# Predictions of a model fitted to DFT for possibly hypothetical materials (not first-principles results)

compound	space group	theory	predicted band gap [eV]
Pb₂SrSe₃	P3̄m1	ML-HSE06	1.54
Hf10Ge3O26	P2/c	ML-HSE06	5.95
Ge7Si	R3m	ML-DD-RSH-CAM with spin-orbit coupling	0.71
Ti₆BiPd₁₇O₃₆	P1	ML-HSE06	0.76